At the ML-r2SCAN+rVV10 with HSE06 band edges level, a film of rhombohedral ZnPdF₆ (0001) on trigonal La₂O₃ (0001) shows a conduction offset (film less substrate) of -4.0 eV.